## MgPd3 in Pm-3m
ML-DFT (r2SCAN) results
Drude plasma energy ħΩ_p: 5.9 eV